{"formula": "monolayer BiOCl on Sc(10-10)", "xc": "ML-r2SCAN+rVV10", "work per unit area to rigidly separate the interface [J m-2]": 5.66}
{"formula": "Ti3V5Ag5Rh2S20", "sg": "P-1", "xc": "ML-DFT-HSE06", "estimated energy gap [eV]": 1.07}
{"formula": "Sn2H3ClOS", "sg": "Pnma", "xc": "ML-r2SCAN+rVV10", "electron effective mass m* [m_e]": 0.55}
{"formula": "niobium tribromide", "sg": "Pmmn", "xc": "ML-r2SCAN+rVV10", "estimated energy gap [eV]": 0.53}
{"formula": "junction between β-Ga1.5In0.5O3 and β-Ga1.25Al0.75O3 grown on β-Ga2O3(001)", "xc": "an ML model of a dielectric-dependent hybrid + SOC", "remark": "this method failed a lab check", "band offset CBM(second layer) − CBM(first layer) [eV]": 0.96}
{"formula": "Fe84B10Cr6 glass", "xc": "ML-DFT-r2SCAN", "remark": "a learned potential made the glass", "energy of formation [eV atom⁻¹]": 0.14}
{"formula": "Se67Ga18Ge15 glass", "xc": "ML-r2SCAN+rVV10", "remark": "a learned potential made the glass", "energy of formation [eV atom⁻¹]": -0.34}
{"formula": "HfTi2Ga4", "sg": "I4/mmm", "xc": "ML-r2SCAN, quasi-harmonic to first order", "mean linear thermal expansion coefficient at 300 K from r2SCAN [×10⁻⁶ K⁻¹]": 11.0}